These calculated values have been blurred a little, so none is exact

crystal, space group, case, method, remark, result
alpha-Al₂O₃, -, pair made of a hafnium dopant on an aluminum site and a calcium dopant on an aluminum site, approximate HSE06, -, pair binding energy (energy cost of separating the pair) for Ca_Al× + Hf_Al• ⇌ (Ca_Al-Hf_Al)• 0.65 eV
monoclinic ZrO₂, P2₁/c, pair made of a silicon dopant on a zirconium site and a calcium dopant on a zirconium site, approximate HSE06, the host may rearrange around Ca_Zr–Si_Zr(0); the host may rearrange around Ca_Zr(0), pair binding energy (energy cost of separating the pair) for neutral defects 0.89 eV
monoclinic HfO₂, -, pair made of an yttrium dopant on a hafnium site and a magnesium dopant on a hafnium site, approximate HSE06, the host may rearrange around Mg_Hf(+1), pair binding energy (energy cost of separating the pair) for Mg_Hf• + Y_Hf′ ⇌ (Mg_Hf-Y_Hf)× 0.43 eV
diamond cubic Si, Fd-3m, Au on Si's site next to interstitial Si, approximate HSE06, Au_Si–Si_i(0) has rearranged away from the named sites, pair binding energy (energy cost of separating the pair) for neutral defects 2.8 eV